Estimates for ideal, clean interfaces

ML-predicted r²SCAN+rVV10 predicts that Pm-3m CoGa(111) on P213 PdGa(100) has a W_sep of 3.34 J m-2.
ML-predicted r²SCAN+rVV10 gives the tetragonal CuAu(101)/rhombohedral Y₂C(0001) interface a W_sep of 3.12 J m-2.
ML-predicted r²SCAN+rVV10 gives the B32 LiGa(100)/fcc Cu(111) interface a W_sep of 2.25 J m-2.
ML-predicted r²SCAN+rVV10 predicts that the Pb(111)–MgTiO₃(101̄4) interface (remark: this method failed a lab check: a work of adhesion's change between two substrates) has a W_sep of 0.46 J m-2.
ML-predicted r²SCAN+rVV10 predicts that Fm-3m NbC(100) on Fm-3m Ir(100) has a W_sep of 3.64 J m-2.
ML-predicted r²SCAN+rVV10 predicts that Ccce AuSn4(010) on F-43m Li2AgSb(100) (remark: this method failed a lab check: work of separation) has a W_sep of 1.07 J m-2.
ML-predicted r²SCAN+rVV10 predicts that the hexagonal Cr₂AlC(0001)/L12 Ni₃Si(100) interface has a W_sep of 5.7 J m-2.
ML-predicted r²SCAN+rVV10 gives the stannite-type Ag₂ZnSnS₄(001)/rhombohedral NiCl₂(0001) interface a W_sep of 0.28 J m-2.
ML-predicted r²SCAN+rVV10 gives the tetragonal ThOTe(001)/monoclinic As₂Te₃(100) interface a W_sep of 0.24 J m-2.
ML-predicted r²SCAN+rVV10 predicts that Pbam PbZrO3(001) on I-4 ZnAl2Te4(100) has a W_sep of 0.35 J m-2.
ML-predicted r²SCAN+rVV10 predicts that the Ru(0001)–TiSi(001) interface (remark: this method has passed no lab check, and failed one on pairs that react) has a W_sep of 4.63 J m-2.
ML-predicted r²SCAN+rVV10 gives the trigonal MgCl₂(0001)/rhombohedral ZnPdF₆(0001) interface a W_sep of 0.22 J m-2.
ML-predicted r²SCAN+rVV10 gives Pbam Ru5Si3(010) on Pm-3n V3Ge(110) a W_sep of 6.23 J m-2.
ML-predicted r²SCAN+rVV10 gives the Pb(001)–CaO(110) interface (remark: this method failed a lab check: a work of adhesion's change between two substrates) a W_sep of 0.9 J m-2.
ML-predicted r²SCAN+rVV10 predicts that I41/amd WB(001) on Pnma BaCu2S2(001) (remark: this method failed a lab check: work of separation) has a W_sep of 1.94 J m-2.
ML-predicted r²SCAN+rVV10 predicts that the cubic Nb₃Sn(110)/hexagonal BaAg₅(112̄1) interface has a W_sep of 2.37 J m-2.
ML-predicted r²SCAN+rVV10 gives the face-centered cubic Pd(100)/trigonal Ti₂O(101̄0) interface a W_sep of 5.46 J m-2.
ML-predicted r²SCAN+rVV10 predicts that the tetragonal Hf₂Ge(211)/cubic PbS(111) interface (remark: this method failed a lab check: work of separation) has a W_sep of 1.54 J m-2.
ML-predicted r²SCAN+rVV10 gives the tetragonal VNi₃(112)/tetragonal Zr₂Si(101) interface a W_sep of 4.05 J m-2.
ML-predicted r²SCAN+rVV10 gives the monoclinic TiO(201̄)/hexagonal Cr₂AlC(101̄0) interface a W_sep of 1.79 J m-2.
ML-predicted r²SCAN+rVV10 gives the Zn(0001)–Pb-ended PbTiO₃(100) interface (remark: this method failed a lab check: a work of adhesion's change between two substrates) a W_sep of 0.5 J m-2.
ML-predicted r²SCAN+rVV10 gives the tetragonal Y₂BiO₂(001)/Cu3Au-type VIr₃(111) interface a W_sep of 3.28 J m-2.
ML-predicted r²SCAN+rVV10 gives the tetragonal YSi₂(001)/B2 LiTl(100) interface a W_sep of 1.47 J m-2.
ML-predicted r²SCAN+rVV10 gives the cubic V₃Sn(100)/cubic CoGa(111) interface a W_sep of 4.57 J m-2.
ML-predicted r²SCAN+rVV10 gives the cubic MgPd(110)/tetragonal Ti₅Se₄(110) interface a W_sep of 1.25 J m-2.
ML-predicted r²SCAN+rVV10 predicts that the rhombohedral MgPSe₃(0001)/hexagonal MoSe₂(0001) interface has a W_sep of 0.26 J m-2.
ML-predicted r²SCAN+rVV10 predicts that Pm-3m HoTl(110) on P6/mmm HfB2(0001) has a W_sep of 3.52 J m-2.
ML-predicted r²SCAN+rVV10 predicts that the cubic HfRu(110)/cubic LaRh₂(100) interface has a W_sep of 3.71 J m-2.
ML-predicted r²SCAN+rVV10 predicts that the cubic YIr₂(100)/kesterite-type Cu₂ZnSnS₄(100) interface (remark: this method failed a lab check: work of separation) has a W_sep of 2.74 J m-2.
ML-predicted r²SCAN+rVV10 gives the orthorhombic perovskite NdRhO₃(011)/tetragonal ZnF₂(101) interface a W_sep of 1.48 J m-2.
ML-predicted r²SCAN+rVV10 gives the trigonal Ti₂O(0001)/α-CaF₂(111) interface (remark: this method failed a lab check: work of separation) a W_sep of 1.03 J m-2.
ML-predicted r²SCAN+rVV10 gives the trigonal CaMg₂As₂(0001)/cubic GaP(111)A interface a W_sep of 1.02 J m-2.